Estimates for ideal, clean interfaces

Fm-3m HgPo(100) on P42/nmc HfO2(101) was studied in estimated r2SCAN+rVV10 (remark: this method failed a lab check: work of separation), where its work of separation per unit area equals 0.48 J m⁻².
Within estimated r2SCAN+rVV10, cubic Ba3SnO(100) on orthorhombic Ru4Si3(010) is found to have a work of separation per unit area of 1.85 J m⁻².
Within estimated r2SCAN+rVV10, Pna21 CdP2(100) on R3c BiFeO3(11-20) is found to have a work of separation per unit area of 1 J m⁻².
Within estimated r2SCAN+rVV10, I4/mcm Ta2Ni(110) on Fm-3m PbSe(111) (remark: this method failed a lab check: work of separation) is found to have a work of separation per unit area of 2.98 J m⁻².
tetragonal Nb5Si3(101) on layered LiNbO2(0001) was studied in estimated r2SCAN+rVV10 (remark: this method failed a lab check: work of separation), where its work of separation per unit area equals 1.33 J m⁻².
cubic ZnSe(100) on tetragonal AgAuF4(100) was studied in estimated r2SCAN+rVV10, where its work of separation per unit area equals 0.6 J m⁻².
Within estimated r2SCAN+rVV10, Ga(010) on a B-terminated ReB2(0001) substrate (remark: this method has passed no lab check, and failed one on pairs that react) is found to have an interface separation energy of 1.67 J m⁻².
P-3m1 CaZn2P2(0001) on P4/nmm PbClF(001) was studied in estimated r2SCAN+rVV10, where its work of separation per unit area equals 0.31 J m⁻².
Within estimated r2SCAN+rVV10, fluorite-type NiSi2(110) on trigonal SrMg2As2(0001) (remark: this method failed a lab check: work of separation) is found to have a work of separation per unit area of 0.9 J m⁻².
R-3m LiPb(01-12) on I4/mcm W5Si3(110) was studied in estimated r2SCAN+rVV10, where its work of separation per unit area equals 2.05 J m⁻².
Within estimated r2SCAN+rVV10, cubic TaC(100) on tetragonal TaO2(100) is found to have a work of separation per unit area of 0.91 J m⁻².
Within estimated r2SCAN+rVV10, Ce(111) on a Nb2O5(110) substrate (remark: this method failed a lab check: a work of adhesion's change between two substrates) is found to have an interface separation energy of 2.66 J m⁻².
Within estimated r2SCAN+rVV10, Fm-3m Co2MnGe(110) on Fd-3m Si(110) (remark: this method failed a lab check: work of separation) is found to have a work of separation per unit area of 3.49 J m⁻².
cubic BaO(100) on rhombohedral CaMgC2O6(21-34) was studied in estimated r2SCAN+rVV10, where its work of separation per unit area equals 0.44 J m⁻².
Within estimated r2SCAN+rVV10, monoclinic ZnWO4(110) on antifluorite K2Te(111) is found to have a work of separation per unit area of 0.5 J m⁻².
Within estimated r2SCAN+rVV10, hexagonal WC(10-11) on hexagonal Zr5Al3C(10-10) is found to have a work of separation per unit area of 3.99 J m⁻².
delafossite PtCoO2(01-12) on Td-TaIrTe4(001) was studied in estimated r2SCAN+rVV10, where its work of separation per unit area equals 0.77 J m⁻².
Within estimated r2SCAN+rVV10, hcp Os(0001) on orthorhombic Gd3GaO6(110) (remark: this method failed a lab check: work of separation) is found to have a work of separation per unit area of 1.53 J m⁻².
CuPd(110) on a Si2N2O(110) substrate was studied in estimated r2SCAN+rVV10 (remark: this method failed its lab check), where its interface separation energy equals 1.88 J m⁻².
rhombohedral Bi4Se3(0001) on hexagonal SrAgP(0001) was studied in estimated r2SCAN+rVV10 (remark: this method failed a lab check: work of separation), where its work of separation per unit area equals 0.96 J m⁻².
Within estimated r2SCAN+rVV10, cubic VN(100) on tetragonal PdHg(101) is found to have a work of separation per unit area of 1.49 J m⁻².
Within estimated r2SCAN+rVV10, cubic TiIr3(111) on bcc Nb(110) is found to have a work of separation per unit area of 5.39 J m⁻².
Within estimated r2SCAN+rVV10, β-Ta2N(10-10) on CsCl-type SmRh(110) is found to have a work of separation per unit area of 3.35 J m⁻².
hexagonal Pt2Ge(10-10) on tetragonal TaTe4(100) was studied in estimated r2SCAN+rVV10, where its work of separation per unit area equals 1.22 J m⁻².
tetragonal TiH2(112) on L12 HfIr3(110) was studied in estimated r2SCAN+rVV10, where its work of separation per unit area equals 4.11 J m⁻².
tetragonal Sr2Nb5O9(001) on 2H-AgAlO2(10-10) was studied in estimated r2SCAN+rVV10 (remark: this method failed a lab check: work of separation), where its work of separation per unit area equals 1.27 J m⁻².
Within estimated r2SCAN+rVV10, orthorhombic Ir3Si4(100) on defect chalcopyrite ZnIn2Se4(001) (remark: this method failed a lab check: work of separation) is found to have a work of separation per unit area of 1.45 J m⁻².
bcc K(100) on TiSi2(010) (Cmcm) was studied in estimated r2SCAN+rVV10, where its work of separation per unit area equals 1.02 J m⁻².
Within estimated r2SCAN+rVV10, B2 YAg(100) on orthorhombic BaBr2(100) (remark: this method failed a lab check: work of separation) is found to have a work of separation per unit area of 0.69 J m⁻².
Within estimated r2SCAN+rVV10, trigonal Sc2C(10-10) on trigonal GeO2(10-10) (remark: this method failed a lab check: work of separation) is found to have a work of separation per unit area of 3.64 J m⁻².
Within estimated r2SCAN+rVV10, tetragonal V8N(110) on fcc Pb(111) is found to have a work of separation per unit area of 2.63 J m⁻².
cubic RhSi(110) on anti-ThCr2Si2-type Gd2BiO2(001) was studied in estimated r2SCAN+rVV10, where its work of separation per unit area equals 2.53 J m⁻².